According to ML-hybrid DFT (HSE06), KSr(CO₃)F (C2/c) has a predicted bandgap of 6.46 eV. According to ML-DFT (r2SCAN), Li₄Po₃TeF₂₀ (P-6) has an effective mass (holes) of 12.1 mₑ. At the ML-r2SCAN+rVV10 level, SrAg₂Si₂(112) surface (P4/nmm) shows a γ_surf of 0.97 J/m^2. At the ML-DFT (r2SCAN) level, CdSe₂O₅ (P-1) shows a bulk modulus B_0 of 33.5 GPa. According to ML-DFT (r2SCAN), Sr₂Ni₂Ge (C2/c) has a free-carrier plasma frequency of 2.49 eV. At the ML-r2SCAN+rVV10 level, NiN₂O₂F₄ (Pnnm) shows a predicted bandgap of 0.98 eV. At the ML-DFT (r2SCAN) level, LaYCa₄ (P2₁/c) shows a predicted bandgap of 0.00 eV. At the ML-r2SCAN+rVV10 level, AlCl2·4H2O (P21/c) shows a CBM effective mass of 0.48 mₑ.